Machine-learning estimates, not calculations

compound, space group, system, functional, migration barrier [eV]
GaN, P63mc, "As migration by the vacancy mechanism, wurtzite, on Ga's site, paired with a vacancy of Ga, charge -1", ML-DFT-r2SCAN, 2.9
HfO2, Pca21, "Pd migration by the interstitial mechanism, polar orthorhombic, charge +1", ML-estimated DFT-HSE06, 1.78
SiC, F-43m, "Ti interstitial migration, 3C, +2 charge state", ML-estimated DFT-HSE06, 2.28
Y2O3, Ia-3, "Nb migration by the vacancy mechanism, bixbyite, on Y's site, paired with a vacancy of Y, charge -1", surrogate DFT-HSE06, 3.37
GeO2, P3121, "Nb migration by the interstitial mechanism, α-quartz, charge +2", surrogate DFT-r2SCAN, 1.07
ZrO2, P42/nmc, "vacancy-assisted diffusion of substitutional Te on O sites, tetragonal, +2 charge state", estimated DFT-HSE06, 2.48
Al2O3, R-3c, "Pt interstitial migration, corundum, +4 charge state", ML-estimated DFT-HSE06, 4.31
TiO2, P42/mnm, "vacancy-assisted diffusion of substitutional Te on O sites, rutile, +2 charge state", surrogate DFT-HSE06, 2.4
MgO, -, "Cu interstitial migration, -1 charge state", estimated DFT-r2SCAN, 0.79
ZnTe, F-43m, "Si migration by the vacancy mechanism, zinc-blende, on Zn's site, paired with a vacancy of Zn, charge -2", ML-DFT-r2SCAN, 1.56
LiTaO3, R3c, "vacancy-assisted diffusion of substitutional Si on O sites, rhombohedral, neutral", ML-DFT-r2SCAN, 2.65
ZnS, F-43m, "As interstitial migration, zinc-blende, +3 charge state", ML-estimated DFT-HSE06, 1.24
CaF2, Fm-3m, "vacancy-assisted diffusion of substitutional Ta on Ca sites, fluorite-type, -1 charge state", ML-predicted DFT-r2SCAN, 2.64
AlAs, -, "C interstitial migration, -1 charge state", ML-estimated DFT-HSE06, 1.1
CdTe, -, "Sb interstitial migration, +1 charge state", estimated DFT-HSE06, 0.64
Si2N2O, Cmc21, "Cr interstitial migration, orthorhombic, neutral", estimated DFT-r2SCAN, 0.46
Sc2O3, Ia-3, "Fe migration by the interstitial mechanism, bixbyite, charge +3", ML-DFT-HSE06, 1.58
Ge, -, "Ti interstitial migration, +4 charge state", ML-DFT-r2SCAN, 1.1
GaSb, -, "Si interstitial migration, neutral", ML-estimated DFT-r2SCAN, 0.52
NiSi, Pnma, "vacancy-assisted diffusion of substitutional Cu on Si sites, orthorhombic", ML-estimated DFT-r2SCAN, 1.66
Cu2O, Pn-3m, "As interstitial migration, cuprite, -1 charge state", estimated DFT-r2SCAN, 0.63
Si, Fd-3m, "Fe migration by the interstitial mechanism, diamond-cubic, charge +2", ML-estimated DFT-r2SCAN, 0.72
SnO, P4/nmm, "Ti interstitial migration, tetragonal, +2 charge state", surrogate DFT-r2SCAN, 1.04
TiN, -, vacancy-assisted diffusion of substitutional Ru on N sites, surrogate DFT-r2SCAN, 3.69
TaN, P-6m2, "vacancy-assisted diffusion of substitutional Mn on N sites, WC-type", ML-estimated DFT-r2SCAN, 4.74
Ga2O3, C2/m, "Y interstitial migration, β-phase, +3 charge state", ML-DFT-r2SCAN, 1.02
LaAlO3, R-3c, "Pd interstitial migration, rhombohedral, neutral", estimated DFT-HSE06, 1.07
C, Fd-3m, "Re interstitial migration, diamond-cubic, +1 charge state", surrogate DFT-r2SCAN, 3.62
In2O3, Ia-3, "Hf interstitial migration, bixbyite, +2 charge state", ML-estimated DFT-r2SCAN, 1.9
ZnSe, -, "Co interstitial migration, neutral", estimated DFT-HSE06, 0.27
ZnO, -, "Mn interstitial migration, neutral", estimated DFT-HSE06, 0.55
GaP, -, "Zr interstitial migration, +2 charge state", ML-predicted DFT-r2SCAN, 1.75